α-SrBr2(001) covered by tetragonal ZrH2(101) by ML-r2SCAN+rVV10 with HSE06 band edges (remark: this method failed a lab check) -> electron barrier 1.69 eV
defect chalcopyrite ZnAl2Se4, bromine replacing selenium (Br_{Se}), under the most favorable growth conditions for the defect by ML-r2SCAN+rVV10 with HSE06 band edges (remark: further charges may be stable) -> formation energy with Fermi level in mid gap 0.53 eV
potassium scandium neptunium selenide K2Sc2NpSe6 (space group C2/m) by ML-hybrid DFT (HSE06) -> predicted band gap 2.36 eV
I4/m Hf5Te4(100) on P42/ncm AuBr(001) by ML-r2SCAN+rVV10 (remark: this method failed a lab check) -> work of separation 0.39 J/m²
Bi3Be2SbSeS7 (space group Cm) by ML-PBEsol+U, on the structure from r2SCAN+rVV10 -> electronic permittivity 10.9
trigonal SrMg2Bi2(0001)/bcc W(110) interface, fit 3 by ML-r2SCAN+rVV10 (remark: this method failed a lab check) -> work of separation 2.01 J/m²
sodium lanthanum phosphide Na3LaP2 (space group P-3m1), (01-13) face by ML-DFT (r2SCAN) -> surface energy 0.58 J/m²
WCrIr2 (space group Pmm2), neutral W vacancy, W-rich by ML-DFT (r2SCAN) -> formation energy 2.74 eV
MgGeSeO6 (space group P312), neutral O vacancy, O-rich by ML-DFT (r2SCAN) -> formation energy 2.59 eV
strontium zirconium tin oxide Sr3ZrSn12O16 (space group P1) by ML-r2SCAN+U -> shear modulus 18.1 GPa
YLuP2S8 (space group I41/a), Lu and P on each other's sites, charge: 0 by ML-DFT (r2SCAN) -> energy to exchange two nearby atoms 2.78 eV
copper technetium oxide CuTcO4 (space group Cmcm), (112) face by ML-RPBE -> adsorption energy of N by RPBE 2.44 eV